Surrogate-model predictions

Within ML-estimated HSE, Mo migration by the interstitial mechanism in GeO2 (P42/mnm) (rutile, charge +3) is found to have a migration barrier of 2.19 eV.
Within estimated HSE, P_i migration in bixbyite yttrium(III) oxide (singly positive) is found to have a migration barrier of 1.65 eV.
Lu_i migration in wurtzite beryllia (triply positive) was studied in ML-predicted r²SCAN, where its migration barrier equals 2.28 eV.
C_i migration in β-trisilicon tetranitride (net charge 0) was studied in ML-estimated HSE, where its migration barrier equals 1.14 eV.
Within ML-predicted r²SCAN, N_i migration in tetragonal strontium titanium oxide (triply negative) is found to have a migration barrier of 1.64 eV.
Migration of the Cu_Zn–Vac_Zn pair in zinc-blende ZnS (doubly negative) was studied in ML-predicted r²SCAN, where its migration barrier equals 1.28 eV.
B migration by the interstitial mechanism in In2O3 (Ia-3) (bixbyite, charge -1) was studied in estimated r²SCAN, where its migration barrier equals 1.89 eV.
Within surrogate r²SCAN, migration of the Cr_Ir–Vac_Ir pair in fcc iridium is found to have a migration barrier of 2.35 eV.
Migration of the Li_B–Vac_B pair in zinc-blende boron monoarsenide (triply negative) was studied in ML-HSE, where its migration barrier equals 3.66 eV.
Migration of the Y_Sn–Vac_Sn pair in rutile stannic oxide (net charge -5) was studied in ML-estimated r²SCAN, where its migration barrier equals 2.61 eV.
Migration of the S_Ta–Vac_Ta pair in WC-type tantalum mononitride was studied in surrogate r²SCAN, where its migration barrier equals 3.73 eV.
Ru_i migration in rhombohedral yttrium oxide fluoride (net charge 0) was studied in ML-predicted r²SCAN, where its migration barrier equals 1.75 eV.
F_i migration in bcc niobium metal was studied in estimated r²SCAN, where its migration barrier equals 0.74 eV.
Migration of the As_Ru–Vac_Ru pair in hcp ruthenium metal was studied in surrogate r²SCAN, where its migration barrier equals 1.96 eV.
In_i migration in diamond-cubic elemental silicon (triply positive) was studied in surrogate HSE, where its migration barrier equals 1.28 eV.
Within ML-estimated HSE, Ti_i migration in wurtzite zinc(II) oxide (singly positive) is found to have a migration barrier of 1.12 eV.
Within ML-r²SCAN, Ru_i migration in tetragonal zirconium oxide (triply positive) is found to have a migration barrier of 2.69 eV.
Within ML-estimated HSE, Br migration by the interstitial mechanism in SiO2 (P3221) (α-quartz, charge +3) is found to have a migration barrier of 0.79 eV.
As_i migration in orthorhombic yttrium trifluoride (singly negative) was studied in ML-estimated r²SCAN, where its migration barrier equals 0.65 eV.
W migration by the vacancy mechanism in GaP (F-43m) (zinc-blende, on Ga's site, paired with a vacancy of Ga, charge 0) was studied in ML-r²SCAN, where its migration barrier equals 2.42 eV.
Cu_i migration in bulk 2H-tungsten(IV) selenide (doubly positive) was studied in ML-estimated r²SCAN, where its migration barrier equals 0.85 eV.
Co_i migration in diamond-cubic carbon (doubly positive) was studied in ML-estimated r²SCAN, where its migration barrier equals 1.17 eV.
Bi_i migration in zinc-blende ZnTe (singly positive) was studied in ML-r²SCAN, where its migration barrier equals 0.98 eV.
Within surrogate r²SCAN, Cl migration by the interstitial mechanism in MgO (Fm-3m) (rock-salt, charge +1) is found to have a migration barrier of 1.16 eV.
Within ML-predicted r²SCAN, migration of the F_Mo–Vac_Mo pair in bcc molybdenum is found to have a migration barrier of 1.25 eV.
Within ML-predicted r²SCAN, Sn migration by the interstitial mechanism in CdTe (F-43m) (zinc-blende, charge +2) is found to have a migration barrier of 0.9 eV.
Within ML-estimated r²SCAN, Cl migration by the vacancy mechanism in TiO2 (P42/mnm) (rutile, on O's site, paired with a vacancy of O, charge +1) is found to have a migration barrier of 2.42 eV.
Migration of the Cl_Co–Vac_Co pair in fluorite-type cobalt disilicide was studied in ML-predicted r²SCAN, where its migration barrier equals 2.7 eV.
Within estimated r²SCAN, Ta_i migration in bixbyite scandium(III) oxide (triply positive) is found to have a migration barrier of 2.25 eV.
C_i migration in θ-aluminium oxide (net charge +4) was studied in surrogate r²SCAN, where its migration barrier equals 1.71 eV.
Au_i migration in zinc-blende gallium(III) antimonide (singly positive) was studied in surrogate r²SCAN, where its migration barrier equals 0.32 eV.
Within ML-predicted r²SCAN, migration of the P_Ni–Vac_Ni pair in fluorite-type nickel disilicide is found to have a migration barrier of 2.6 eV.